{"formula": "CaGaZr", "sg": "P-6m2", "xc": "ML-r²SCAN", "formation energy from the elements [eV/atom]": -0.32}
{"formula": "Si2BiO", "sg": "I-42d", "xc": "ML-HSE06", "formation energy from the elements [eV/atom]": -0.57}
{"formula": "ordered MgSn1.5Ge4.5", "sg": "C2", "xc": "ML-r²SCAN", "formation energy from the elements [eV/atom]": 0.01}
{"formula": "TlNiNpSe3", "sg": "I-42m", "xc": "ML-r2SCAN+rVV10", "formation energy from the elements [eV/atom]": -0.99}
{"formula": "CaTaN2", "sg": "Fd-3m", "xc": "ML-r²SCAN", "formation energy from the elements [eV/atom]": -1.40}
{"formula": "AgVF5", "sg": "C2/c", "xc": "ML-r2SCAN+U", "formation energy from the elements [eV/atom]": -2.51}
{"formula": "LiFe3Ni12", "sg": "P4/mmm", "xc": "ML-r²SCAN", "formation energy from the elements [eV/atom]": -0.09}
{"formula": "RbAgS", "sg": "Pnma", "xc": "ML-PBEsol", "formation energy from the elements [eV/atom]": -0.64}